tetragonal BaTiO₃(110) on a fcc Ni(100) substrate; ML-r2SCAN+rVV10; minimum interfacial distance 1.89 Å
orthorhombic LaRh(001) on a cubic TiN(100) substrate; ML-r2SCAN+rVV10; contact potential difference Φ(film) − Φ(substrate) 0.48 eV
Y(ClF₂)F₄ in C2, No. 5; ML-r2SCAN+rVV10 shifted to the HSE06 gap; birefringence at 589 nm 0.241
LaPtSbO₆ in P312, No. 149, temp. 300 K; ML-r2SCAN+U; mode-heat-capacity-weighted average anharmonic linewidth as a percentage of frequency 0.88
Ca4AuGa in C2/c; ML-r2SCAN; imaginary part of the interband dielectric function at 0.5 eV 71
C₁₄H₁₇N₃O₄Tc in P-1, No. 2; ML-r2SCAN with spin–orbit coupling; spin-orbit-induced spin splitting in the valence band 0.00 meV
ScRhGe in P6₃mc, No. 186; ML-HSE06; estimated band-gap energy (incl. SOC) 0.00 eV
LaNiAlN in P4/nmm, No. 129; ML-r2SCAN; imaginary part of the interband dielectric function at 2 eV 7.6